Machine-learning estimates, not calculations

surrogate HSE06 run on HfO2 (space group Pca21), nearest-neighbor pair of a Be atom at an interstitial site and a F atom occupying an O site finished: association energy for F_O(+1) + Be_i(+2) → F_O–Be_i(+3) = -0.36 eV
estimated HSE06 run on zinc-blende CdTe, F_Te-V_Te complex (remark: shallow levels aren't counted) finished: ε(+3/+1) − E_V = 0.82 eV
ML-HSE06 run on alpha-Al2O3 (space group R-3c), Hf on Al's site next to Te on O's site finished: binding energy (attraction positive) for Hf_Al(+1) + Te_O(+4) → Hf_Al–Te_O(+5) = -0.93 eV
surrogate HSE06 run on orthorhombic Si2N2O, nearest-neighbor pair of interstitial Ni and Ge replacing a Si atom finished: energy released by the reaction Ge_Si(0) + Ni_i(+1) → Ge_Si–Ni_i(+1) = 0.25 eV
surrogate HSE06 run on Si-I, interstitial Ni paired with an extra Cu atom between lattice sites at nearest-neighbour distance (remark: shallow levels aren't counted) finished: distance of the +1/0 level below the conduction band = 0.17 eV
ML-HSE06 run on zinc-blende AlAs, substitutional Mn on the Al site paired with I occupying one As site at nearest-neighbour distance finished: binding energy (attraction positive) for I_As(+2) + Mn_Al(0) → I_As–Mn_Al(+2) = 0.5 eV
estimated HSE06 run on Si3N4 (space group P63/m), Ga migration by the interstitial mechanism, β-phase, charge 0 finished: diffusion barrier = 0.2 eV
ML-HSE06 run on 4H-SiC, complex of Sr on the Si sublattice and the Si monovacancy at nearest-neighbour separation finished: E_B (neutral) = 2.65 eV
surrogate HSE06 run on zinc-blende GaAs (space group F-43m), substitutional Y on the Ga sublattice next to interstitial Li finished: Fermi-level-dependent binding energy at the valence band's top = 0.1 eV
ML-HSE06 run on fluorite CeO2, K on Ce's site next to O on Ce's site (remark: shallow levels aren't counted) finished: E(-3/-5) − E_VBM = 3.01 eV
ML-HSE06 run on rutile SnO2 (space group P42/mnm), V_Sn-Ni_i complex (remark: shallow levels aren't counted) finished: transition level above valence band (+2/+1) = 0.95 eV
surrogate HSE06 run on cubic Sc2O3, nearest-neighbor pair of tellurium at an oxygen site and a C_Sc substitution finished: binding energy of the -5 complex = 2.5 eV
ML-predicted HSE06 run on zinc-blende GaP, Si on Ga's site next to interstitial Ni finished: binding energy (positive if they attract) (Fermi level at mid-gap) = 0.09 eV
ML-estimated HSE06 run on zircon-type HfSiO4, substitutional As on the O sublattice paired with Mg in place of one Hf atom (remark: shallow levels aren't counted) finished: +5/+3 level relative to the VBM = 0.66 eV
ML-HSE06 run on SiGe, ordered as zinc blende (the real alloy is random), interstitial Be atom with the Si vacancy as its nearest neighbour finished: energy released by the reaction v_Si(-1) + Be_i(0) → v_Si–Be_i(-1) = 2.06 eV
ML-estimated HSE06 run on h-BN (space group P63/mmc), complex of a B atom occupying a N site and Sr on the B site finished: binding energy (positive if they attract) (between neutral defects) = 2.63 eV
ML-predicted HSE06 run on HfZrO4 (space group Pc), Li on the Zr site paired with Mg on the Hf site, an ordered alloy finished: energy released by the reaction Li_Zr(0) + Mg_Hf(0) → Li_Zr–Mg_Hf(0) = 1.53 eV
ML-HSE06 run on crystalline InGaZnO4, with Ga and Zn ordered in rows, nearest-neighbour pair of the K_In substitutional defect and one Sn atom in place of a host Ga atom finished: binding energy (positive if they attract) (Fermi level at mid-gap) = 0.58 eV
ML-predicted HSE06 run on wurtzite AlN (space group P63mc), Lu on Al's site next to Ti on Al's site finished: complex binding energy, Lu_Al(0) + Ti_Al(+1) → Lu_Al–Ti_Al(+1) = 0.09 eV
ML-estimated r2SCAN run on zinc-blende InP, Cl_P bound to a nearest-neighbour P vacancy with charge +1 finished: migration barrier = 2.16 eV
ML-estimated HSE06 run on monoclinic ZrO2 (space group P21/c), nearest-neighbor pair of a lithium interstitial and a missing zirconium atom finished: binding energy (positive if they attract) (between neutral defects) = 5.22 eV
ML-estimated HSE06 run on 2H-WSe2, S occupying one Se site as a nearest neighbour of a single Ta atom replacing W finished: fixed-charge binding energy for S_Se(0) + Ta_W(-1) → S_Se–Ta_W(-1) = 0.02 eV
ML-estimated r2SCAN run on BeO (space group P63mc), sulfur migration by the interstitial mechanism, wurtzite, charge 0 finished: migration barrier = 1.45 eV
ML-predicted HSE06 run on C (space group Fd-3m), P on C's site next to interstitial Cu finished: complex binding energy for total charge +2 = -1.3 eV
ML-HSE06 run on hexagonal La2O3, substitutional Ca on the La site and the Br_O substitutional defect on neighbouring sites (remark: shallow levels aren't counted) finished: (0/-2) level measured from the valence band maximum = 4.86 eV
ML-estimated HSE06 run on rutile TiO2, one Te atom in place of a host O atom and P occupying one Ti site on neighbouring sites finished: charge-neutral pair binding energy = 0.51 eV
estimated HSE06 run on 2H-MoS2, Mg on the Mo site paired with a H interstitial finished: fixed-charge binding energy (q = 0) = 1.08 eV
estimated HSE06 run on CuAu-type InGaAs2, B on the Ga sublattice and a single C atom replacing As on neighbouring sites, an ordered alloy finished: binding energy evaluated at the valence band's top = -0.36 eV
ML-estimated HSE06 run on Y2O3, Al interstitial [-1], bixbyite finished: migration energy = 1.31 eV
surrogate r2SCAN run on zinc-blende ZnSe, Hf on interstitial sites in charge state +2 finished: migration enthalpy = 1.47 eV
ML-predicted HSE06 run on diamond-cubic Ge (space group Fd-3m), K at a Ge site beside Bi on the Ge site (remark: shallow levels aren't counted) finished: depth of the 0/-1 level below the CBM = 0.26 eV
estimated HSE06 run on ZrSiO4 (space group I41/amd), Se_O substitution beside substitutional lithium on the zirconium sublattice finished: binding energy of the complex formed via Li_Zr(-1) + Se_O(+2) → Li_Zr–Se_O(+1) = 3.96 eV